Rough figures, taken from calculations and perturbed at random

[approximate hybrid DFT (HSE06)] baddeleyite-type hafnia, complex formed by substitutional Y on the Hf site and substitutional Si on the Hf site: transition level above valence band (0/-1) = 1.43 eV